{"formula": "Si (110)/IrTe₂ interface, with In segregated at the interface", "xc": "ML-r²SCAN", "specific interface energy γi [J/m^2]": 0.42}